These calculated values have been blurred a little, so none is exact.

The lowest obtained energy ΔE_min at 4.17 Å defect spacing and charge -1, measured from the closest-pair configuration that approximate DFT-r2SCAN assigns to an oxygen–scandium divacancy in bixbyite scandium oxide is 1.68 eV.
The approximate DFT-HSE06 prediction for the E_bind (neutral pair from neutral constituents, positive = bound) of Sb on Si's site next to interstitial Cl in diamond cubic Si (Fd-3m) is 1.28 eV.
Approximate DFT-HSE06 puts the highest transition-state energy among solute hops for diffusion of Mg-site Sc via Mg vacancies in rock-salt magnesium oxide (1- charge state) at about 2.6 eV.
The approximate r²SCAN+rVV10 with HSE06 band edges prediction for the p-SBH of ThTe(110) on an YF3(010) substrate (remark: this method failed a lab check: a barrier's change between two metals on one substrate) is about 8.19 eV.
We report the approximate r²SCAN+rVV10 with HSE06 band edges valence-band offset (Lu2WO6 minus Gd2O3) for a film of Lu2WO6(001) on Gd2O3(110) (remark: 4f levels left out) as 0.7 eV.
Modelling the interface between Y3Zn and amorphous ZrO2 (remark: a learned potential made the glass) with approximate DFT-r2SCAN, one finds that the unrelaxed work of adhesion is 5.18 J/m^2.
In this work, the E(impurity at interface) − E(impurity in bulk Ge) for Te_Ge or Te_Si at the Ge/Si0.25Ge0.75(001) heterointerface (at a coverage of 0.79 × 10¹⁴ atoms cm⁻²) (remark: the alloy is an ordered stand-in) at the approximate DFT-r2SCAN level is about 0.06 eV.
For P4/mbm Mo3B2(201) on Pm-3m SrZrO3(110) (remark: this method failed a lab check: work of separation), we find the approximate r²SCAN+rVV10 separation work to be 1.5 J/m^2.
Note on diffusion of Te-site P via Te vacancies in zinc-blende ZnTe (1- charge state): highest transition-state energy among solute hops with approximate DFT-r2SCAN is about 2.84 eV.
For Sb migration by the interstitial mechanism in Ga2O3 (C2/m, β-phase, charge +3), the activation barrier for migration along the (1 0 0) plane (upper bound) at the approximate DFT-r2SCAN level of theory is about 1.89 eV.
Based on approximate DFT-r2SCAN, the lowest obtained energy ΔE_min at 3.85 Å defect spacing and charge -1, measured from the closest-pair configuration for a defect pair of substitutional Bi and substitutional Zn in diamond cubic silicon is estimated at about 0.87 eV.
Result for a Σ13(320) boundary in copper decorated with sulfur at interstitial void 1, approximate r²SCAN (VASP, on a learned potential's structure, cutoff ev: 450, mesh ang: 32) level, E_seg per defect: -1.17 eV.
System: Pnma LaYO3(001) on F-43m SiC(110); functional: approximate r²SCAN+rVV10; separation work: 3.07 J/m^2.
This section concerns boron sitting on aluminum or gallium sites where the AlN layer meets the underlying GaN(0001) (at a coverage of 2.85 × 10¹⁴ atoms cm⁻²), whose E_rel (replacing Ga, GaN atomic layer 3, ref. main interface site) in approximate DFT-HSE06 is 0.0 eV.
Approximate DFT-HSE06 puts the E_bind (C_{O}[6+] + F_{O}[+] ⇌ (C_{O}-F_{O})[7+], positive = bound) for a defect pair of O-site C and O-site F in monoclinic zirconia (remark: C_O–F_O(+7) may not be converged; C_O(+6) may not be converged) at -0.6 eV.
Modelling magnesium sitting on aluminum or gallium sites where the Al0.5Ga0.5As layer meets the underlying GaAs(001) (at a coverage of 1.56 × 10¹⁴ atoms cm⁻²) with approximate DFT-r2SCAN, one finds that the relative energy for Ga-site substitution in the fourth GaAs atomic layer (main interface site = 0) is 0.04 eV.
